Approximate values: calculated results with some random noise added.

Here the segregation energy (from the interior of Si) for C in place of Ge or Si at the interface of Si0.75Ge0.25 on Si(110) (0.6×10¹⁴ per cm²) (remark: the alloy is an ordered stand-in) is given by approximate DFT-r2SCAN as -0.01 eV.
In this work, the work of separation for a CuZn(110)/Na₂O(111) (antifluorite type) stack (remark: this method failed a lab check: a work of adhesion's change between two substrates) at the approximate r2SCAN+rVV10 level is about 0.2 J/m².
At the approximate r2SCAN+rVV10 level, the work of separation for YSb(100) on GdSb(100) is about 1.5 J/m².
The value we adopt for the approximate DFT-r2SCAN free energy of segregation to grain boundaries of Ge-doped Pd at 650 K is -0.91 eV.
Q: What is the approximate DFT-HSE06 metastable transition level above valence band (0/-1) for a substitutional Sn impurity neighboring a H interstitial defect in c-silicon? A: about 0.3 eV.
Evaluating the shift of the electron barrier for Se for Ge in plane 1 (site 3, with 1 Ti, 2 Ge and 1 Si as neighbours) at a contact of amorphous Ti0.33(Si,Ge)0.67 on Si0.5Ge0.5, sample 2 with approximate r2SCAN (Ansatz, unrelaxed) gives about -0.66 eV.
The approximate HSE06+SOC segregation energy from the bulk for P replacing Si in atomic plane 1 of the interface between amorphous Ti₀.₅₀Si₀.₅₀ and Si (site 2, coordinated to 1 Ti and 4 Si, wide sample 9) is -0.90 eV.
With exchange and correlation described by approximate DFT-HSE06, the binding energy (positive if they attract) (Fermi level at the conduction band's bottom) for Ga on In's site next to Mo on In's site in bixbyite In2O3 (Ia-3) is about -0.4 eV.
Result for the Si₀.₇₅Ge₀.₂₅/Si(110) heterojunction with In on an interfacial Ge or Si site (areal density 1.19 × 10¹⁴ cm⁻²) (remark: the alloy is an ordered stand-in), approximate DFT-HSE06 level, segregation energy (from the interior of Si0.75Ge0.25): about 0.04 eV.
